Estimated by a model fitted to DFT

Hf0.5Zr0.5O2 in hafnia's polar orthorhombic form, with Hf and Zr in alternate (001) planes, Ba_Hf-Mn_i pair / ML-estimated HSE06 / energy released by the reaction Ba_Hf(-2) + Mn_i(-1) → Ba_Hf–Mn_i(-3): 0.03 eV
β-Si3N4, Be_Si-P_Si complex / ML-predicted HSE06 / binding energy associated with Be_Si(-1) + P_Si(+1) → Be_Si–P_Si(0): 0.9 eV
wurtzite BeO (P63mc), vacancy on the O sublattice and one In atom in place of a host Be atom side by side / ML-estimated HSE06 / binding energy (Fermi level at mid-gap): 2.93 eV
wurtzite ZnO, complex of substitutional Ge on the Zn sublattice and a C atom at an interstitial site / ML-HSE06 / energy released by the reaction Ge_Zn(0) + C_i(0) → Ge_Zn–C_i(0): 0.98 eV
wurtzite GaN, first-neighbour pair formed by the P_N substitutional defect and the Ba_Ga substitutional defect / estimated HSE06 / binding energy with pair and constituents neutral: 0.2 eV
baddeleyite-type HfO2, complex of N substituting for O and substitutional K on the Hf site at nearest-neighbour separation / ML-HSE06 / neutral complex dissociation energy: 3.85 eV
silicon, Pd-on-Si substitution with one N atom in place of a host Si atom as its nearest neighbour / ML-HSE06 / energy lowering upon pairing, N_Si(0) + Pd_Si(0) → N_Si–Pd_Si(0): 1.55 eV
θ-Al2O3, first-neighbour pair formed by the Br_O substitutional defect and the Fe interstitial / ML-estimated HSE06 / binding energy (positive if they attract) (Br_O(+1) + Fe_i(+1) → Br_O–Fe_i(+2)): -0.44 eV
α-quartz SiO2, B_Si-Hf_Si pair / ML-estimated HSE06 / binding energy, neutral complex from neutral partners: 0.52 eV
MgO (Fm-3m), C_O-V_O pair / estimated HSE06 / defect-pair binding energy for C_O(0) + v_O(+2) → C_O–v_O(+2): 0.64 eV
InGaZnO4 (P2/m), Nb in place of one Zn atom paired with interstitial Co, an ordered alloy / ML-predicted HSE06 / neutral binding energy: -0.15 eV
wurtzite AlN, Fe on Al's site next to Sc on Al's site / estimated HSE06 / binding energy of the complex formed via Fe_Al(-1) + Sc_Al(0) → Fe_Al–Sc_Al(-1): 0.16 eV
cubic In2O3, interstitial Ni next to a single Y atom replacing In / estimated HSE06 / fixed-charge binding energy (q = 0): 0.1 eV
cubic CeO2, I at an O site next to Ta replacing a Ce atom / estimated HSE06 / equilibrium binding energy at mid-gap: 0.79 eV
rutile GeO2, N on O's site next to interstitial K / ML-predicted HSE06 / equilibrium binding energy at the valence band's top: -1.14 eV
CuAu-I ordered InGaAs2, nearest-neighbour configuration of Zr at a site normally held by In and substitutional Ta on the In site, an ordered alloy / ML-predicted HSE06 / neutral-state association energy: 0.08 eV
baddeleyite (ZrO2), Sr-on-Zr substitution next to a single Cu interstitial / surrogate HSE06 / energy gain upon Sr_Zr(-1) + Cu_i(+2) → Sr_Zr–Cu_i(+1): 0.97 eV
rhombohedral LaAlO3 (R-3c), Ti in place of one La atom paired with a N atom at an interstitial site / ML-HSE06 / binding energy of the neutral pair: 1.9 eV
hafnon (HfSiO4), Be-for-Si substitution next to vanadium in an interstitial position / ML-predicted HSE06 / binding energy (positive if they attract) (Fermi level at the conduction band's bottom): -1.07 eV
2H-WS2 (P63/mmc), Sr on W's site next to Zn on W's site / estimated HSE06 / pair binding energy at total charge 0: 1.55 eV
zinc-blende ZnSe, S on Se's site next to Sc on Zn's site / surrogate HSE06 / binding energy when E_F lies at the valence band's top: 0.11 eV
β-Ga2O3 (C2/m), Ta_Ga-Ga_i complex / ML-HSE06 / energy gain upon Ta_Ga(+1) + Ga_i(+2) → Ta_Ga–Ga_i(+3): 0.37 eV
germanium, complex of boron substituting for germanium and a Fe_i interstitial / ML-HSE06 / binding energy (positive if they attract) (Fermi level at the valence band's top): 0.47 eV
zinc-blende GaP (F-43m), lithium in place of one gallium atom paired with a vacancy on the gallium site / ML-HSE06 / Fermi-level-dependent binding energy at the conduction band's bottom: -1.99 eV